Estimates from a network trained on simulations for materials that may not exist (not simulated directly).

Compound	Space group	Case	Functional	Phonon thermal diffusivity [mm²/s]
Mn9As2Se6	#25	at a temperature of 300 K	ML-r2SCAN+rVV10	1.60
Ta3Sm4PS16	#14	at a temperature of 300 K	ML-r²SCAN	0.79
sodium tellurate(VI)	#60	at a temperature of 300 K	ML-r²SCAN	0.72
InY2KSe2S8	#148	at a temperature of 300 K	ML-r²SCAN	0.60
SrAgTe2O8	#2	at a temperature of 300 K	ML-r²SCAN	1.06
scandium sesquitelluride	#163	at a temperature of 300 K	ML-r²SCAN	2.49
AgHfO(AsO4)	C2/c	at 300 K	ML-r²SCAN	0.68
BaZnInF7 (barium zinc indium fluoride)	#15	at a temperature of 300 K	ML-r²SCAN	0.51
samarium orthoarsenate	#14	at a temperature of 300 K	ML-r²SCAN	1.31
nickel(II) aluminate	#63	at a temperature of 300 K	ML-r²SCAN	5.5
Cs2Mn3V2O11C	#176	at a temperature of 300 K	ML-r2SCAN+U	0.90
Ca2YFeO5 (calcium yttrium iron oxide)	#36	at a temperature of 300 K	ML-r2SCAN+U	1.37
LaCsSiS4	#19	at a temperature of 300 K	ML-r2SCAN+rVV10	0.63
GaSbS4	P2/m	at 300 K	ML-r2SCAN+rVV10	3.9
lithium zinc orthogermanate	#7	at a temperature of 300 K	ML-r²SCAN	5.1
KCdSb (potassium cadmium antimonide)	#129	at a temperature of 300 K	ML-r2SCAN+rVV10	1.35
K2Pt3HfS6 (potassium platinum hafnium sulfide)	#166	at a temperature of 300 K	ML-r²SCAN	1.18
LaY3V4O16 (lanthanum yttrium vanadium oxide)	#21	at a temperature of 300 K	ML-r²SCAN	2.73
MgMn2Zn6Ir2S12	P-43m	at 300 K	ML-r2SCAN+rVV10	5.3
MnF4	I41/a	at 300 K	ML-r2SCAN+U	0.88
Ag2CuMnO4 (silver copper manganese oxide)	#10	at a temperature of 300 K	ML-r2SCAN+U	5.0
SrCoV2O7 (strontium cobalt vanadium oxide)	#14	at a temperature of 300 K	ML-r2SCAN+U	1.13
Na2PtO3	C2/m	at 300 K	ML-r²SCAN	3.63
Na6HgI8 (sodium mercury iodide)	#14	at a temperature of 300 K	ML-r2SCAN+rVV10	0.335
Na2CeInS4 (sodium cerium indium sulfide)	#10	at a temperature of 300 K	ML-r²SCAN	1.14
NiH2S2O6	#119	at a temperature of 300 K	ML-r2SCAN+rVV10	1.28
Rb4Cu6O5 (rubidium copper oxide)	#157	at a temperature of 300 K	ML-r2SCAN+U	0.42
ruthenium monosilicide	#198	at a temperature of 300 K	ML-r²SCAN	6.2
MnCa3S8 (manganese calcium sulfide)	#83	at a temperature of 300 K	ML-r2SCAN+U	1.20
thorium orthogermanate	#141	at a temperature of 300 K	ML-r²SCAN	5.3
RbBaNbO4	P212121	at 300 K	ML-r²SCAN	0.51
YRh3B4O12	#2	at a temperature of 300 K	ML-r²SCAN	4.6